Estimates from a network trained on simulations for real and hypothetical materials (not calculations):

| compound | symmetry | method | effective mass (holes) [mₑ] |
|---|---|---|---|
| Fr6Ti2Mn2O9 | P1 | ML-r2SCAN+U | 20 |
| Rb4Sb3AsSe7S3 | P2_1 | ML-r2SCAN+rVV10 | 2.8 |
| LaY3Hf4V4O24 | R3 | ML-r2SCAN+U | 6 |
| CeGaTe3 | Pnma | ML-r2SCAN | 2.5 |
| Sr2FeO2F2 | I4/mmm | ML-HSE06 | 1.6 |
| TlAlO2 | Ima2 | ML-r2SCAN+rVV10 | 1.4 |
| CuTaO3 | R-3 | ML-r2SCAN | 9 |
| ScTe3O9 | Cc | ML-r2SCAN | 6 |
| CsPtH4 | P-1 | ML-r2SCAN | 2.0 |
| K5AuO2S | P4/mmm | ML-r2SCAN+rVV10 | 4 |
| SrZn3Hf4O12 | P-62c | ML-r2SCAN | 3.1 |
| Co2(OH)3Br (cobalt hydroxybromide) | C2/m | ML-r2SCAN+U | 4 |
| C12H17N3O7 | P-1 | ML-r2SCAN+rVV10 | 12 |
| Ge4H12Pb14Au2Br3Cl3 | Cc | ML-r2SCAN+rVV10 | 0.7 |
| Ta3Nb3Si2Ge4N18 | P222 | ML-r2SCAN | 1.9 |
| KMgF6 | P2_1/c | ML-r2SCAN+U | 13 |